Ca(OH)F (P2$_{1}$2$_{1}$2$_{1}$, no. 19) / ML-r2SCAN / hole Fröhlich parameter α$_{h}$ 12.1
Hf$_{4}$Mg$_{2}$AlAg$_{2}$B$_{2}$ (P4/mmm, no. 123) / ML-r2SCAN / real relative permittivity (n² − k²) at 633 nm 1.4
LaSn$_{2}$Se$_{2}$I$_{3}$ (Cmcm, no. 63) / ML-r2SCAN / F$_{vib}$(1000 K) -571 meV atom⁻¹
MgZnGe$_{8}$Pd$_{6}$Pt$_{4}$ (Pmm2, no. 25) / ML-r2SCAN / hydrostatic bulk modulus 145 GPa
MgGa2Se2S2 (R3c), at 300 K / ML-r2SCAN+rVV10 / lattice contribution to the thermal conductivity 12.5 W/(m K)
Zr$_{4}$FNi$_{4}$Pb$_{4}$ (P$\bar{4}$3m, no. 215) / ML-r2SCAN / absolute DOS spin polarization at E$_{F}$ 17.7 %
CaMg3Ni (Cmmm) / ML-r2SCAN / C11 68 GPa
NiZnGe$_{2}$As$_{4}$ (I$\bar{4}$, no. 82), Vac$_{Ni}$ center / ML-r2SCAN with HSE06 band edges (remark: further charges may be stable) / (0/-) level's depth below the conduction band minimum 0.54 eV
BiYTe$_{3}$ (Cmcm, no. 63), at T = 300 K / ML-r2SCAN+rVV10 / κ$_{L}$,c 1.02 W/(m K)
CuRuWO$_{6}$ (C2/c, no. 15), at T = 300 K / ML-r2SCAN / lattice contribution to the thermal conductivity 4.3 W/(m K)
Rb2MoOF5 (Cmcm) / ML-r2SCAN+U and HSE06 / index of refraction 1.484
Sc3CrN2Cl6 (I-4) / ML-r2SCAN / specific heat at constant volume at 298 K 0.612 J/g·K
BaSrMgF6 (Imma) / ML-r2SCAN / sum of IR intensities 2018 km/mol
FeMnNi$_{6}$ (P4/mmm, no. 123) / ML-r2SCAN / product of resistivity and mean free path 9.9 ×10⁻¹⁶ Ω m²
Sm$_{3}$AlS$_{6}$ (Cmc2$_{1}$, no. 36), P$_{S}$ center / ML-r2SCAN, against HSE06's band edges (remark: 4f levels left out) / deepest defect transition level, from the nearer of the VBM and CBM 1.14 eV
BaIn$_{3}$ (P6$_{3}$/mmc, no. 194) / ML-r2SCAN / largest frequency gap in the phonon band structure 4 cm^-1